ML estimates for materials that may not exist (not simulated directly)

Compound, Space group, Theory, Remark, Highest-frequency Γ mode without LO–TO splitting [cm⁻¹]
Al₃InS₄Te₃, "C2, no. 5", ML-r2SCAN+rVV10, without LO-TO splitting, 466
Lu₂O₅Sr₃Te, "P4/mmm, no. 123", ML-r²SCAN, without LO-TO splitting, 706
Mg₅Si₃Sr, "Cmcm, no. 63", ML-r²SCAN, without LO-TO splitting, 361
Cd₂LaO₆Sb, "Cmc2₁, no. 36", ML-r²SCAN, without LO-TO splitting, 736
CaK₆Te₄, "P6₃mc, no. 186", ML-r2SCAN+rVV10, without LO-TO splitting, 187
LiGaS2, R-3m, ML-r²SCAN, without LO-TO splitting, 349
LaO₄Pa, "P2₁/c, no. 14", ML-r²SCAN, without LO-TO splitting, 680
MgMnTe₂, "I4̄2d, no. 122", ML-r²SCAN, without LO-TO splitting, 253
BiCoLa₂O₆, "P2₁/c, no. 14", ML-r2SCAN+U, without LO-TO splitting, 580
O₇Pr₃Ru, "Amm2, no. 38", ML-r²SCAN, without LO-TO splitting, 744
AlAuN₂SSn, "C222₁, no. 20", ML-r2SCANh, without LO-TO splitting, 813
C₁₀H₈Hg₂N₆S₄, "C2/c, no. 15", ML-r2SCAN+rVV10, without LO-TO splitting, 3216
Ga₄GeSe₄, "I4̄, no. 82", ML-HSEsol, without LO-TO splitting, 288
Ba2MnGa2ReSb2O15, P-1, ML-r²SCAN, without LO-TO splitting, 826
O₉Sr₃Ta₂V, "P3̄m1, no. 164", ML-PBEsol+U, without LO-TO splitting, 831
GeRe2O6, Cc, ML-r²SCAN, without LO-TO splitting, 836
Ba₂BrCl₃N₄Sr₆, "Cc, no. 9", ML-r2SCAN+rVV10, without LO-TO splitting, 456
ClMoSbO6, Pbcn, ML-r2SCAN+U, without LO-TO splitting, 1082
Ca₂Cu₂Te₃, "C2/m, no. 12", ML-HSE06+D3, without LO-TO splitting, 217
MgMnP4S12, C2/c, ML-r2SCAN+rVV10, without LO-TO splitting, 632
AgF₆Rb₂Sc, "Fm3̄m, no. 225", ML-r²SCAN, without LO-TO splitting, 551
AcBrH₂O₂, "P2₁/m, no. 11", ML-r²SCAN, without LO-TO splitting, 3775
Sr2Ga2SiO7, P21, ML-r²SCAN, without LO-TO splitting, 970
Al₂MoO₁₀Se₂, "P2/m, no. 10", ML-r²SCAN, without LO-TO splitting, 1018
CuNd₃S₇Sn, "P6₃, no. 173", ML-r²SCAN, without LO-TO splitting, 388
Sr6BiFe(GdO3)6, R-3, ML-r2SCAN+U, without LO-TO splitting, 614
barium thiosilicate (Ba₂SiS₄), "P2₁, no. 4", ML-r2SCAN+rVV10, without LO-TO splitting, 545
SrAsCoO5, P-1, ML-PBEsol+U, without LO-TO splitting, 851
O₃RbSb, "P2₁, no. 4", ML-r2SCANh, without LO-TO splitting, 795
HgS₃Sn, "C222₁, no. 20", ML-r²SCAN, without LO-TO splitting, 367
InNbO₆Sr₂, "Fm3̄m, no. 225", ML-r²SCAN, without LO-TO splitting, 847
nickel orthotitanate (Ni₂TiO₄), "Pbca, no. 61", ML-r²SCAN, without LO-TO splitting, 716